Properties predicted by machine learning

When the (11-20) surface of Au2Bi in P63/mmc is calculated with ML-RPBE, the surface energy is 0.31 J m-2.
When the (201) YBiAl2O6 surface in P4/mmm is calculated with ML-DFT-r2SCAN, the surface energy is 1.24 J m-2.